Properties predicted by machine learning for possibly hypothetical materials

Ba3Ga2Se6 [C2/c], at 300 kelvin
functional: ML-r2SCAN+rVV10
mode-heat-capacity-weighted average anharmonic linewidth as a percentage of frequency: 2.97

dirubidium selenide [Pnma], at 300 kelvin
functional: ML-r2SCAN+rVV10
mode-heat-capacity-weighted average anharmonic linewidth as a percentage of frequency: 5.88

BaTa2O6 [Pnma], at 300 K
functional: ML-DFT (r2SCAN)
mode-heat-capacity-weighted average anharmonic linewidth as a percentage of frequency: 2.30

ZrH2S [R3m], at 300 K
functional: ML-DFT (r2SCAN)
mode-heat-capacity-weighted average anharmonic linewidth as a percentage of frequency: 0.88

Na3Cd2SbO6 [C2/m], at 300 kelvin
functional: ML-DFT (r2SCAN)
mode-heat-capacity-weighted average anharmonic linewidth as a percentage of frequency: 3.08

Bi3InSe6 [Cmc21], at 300 kelvin
functional: ML-r2SCAN+rVV10
mode-heat-capacity-weighted average anharmonic linewidth as a percentage of frequency: 6.57

Na6MgGe3As10 [P-1], at 300 kelvin
functional: ML-r2SCAN+rVV10
mode-heat-capacity-weighted average anharmonic linewidth as a percentage of frequency: 3.40

apatite-type strontium vanadate fluoride, at 300 kelvin
functional: ML-DFT (r2SCAN)
mode-heat-capacity-weighted average anharmonic linewidth as a percentage of frequency: 5.79

CaMgTa2O6F2 [P-1], at 300 kelvin
functional: ML-DFT (r2SCAN)
mode-heat-capacity-weighted average anharmonic linewidth as a percentage of frequency: 2.75

LiPt2SbS4 [I-4], at 300 kelvin
functional: ML-DFT (r2SCAN)
mode-heat-capacity-weighted average anharmonic linewidth as a percentage of frequency: 1.64

K2NdP5O15 [Cc], at 300 kelvin
functional: ML-DFT (r2SCAN)
mode-heat-capacity-weighted average anharmonic linewidth as a percentage of frequency: 4.43

LiInGeO4 [I41md], at 300 K
functional: ML-DFT (r2SCAN)
mode-heat-capacity-weighted average anharmonic linewidth as a percentage of frequency: 2.58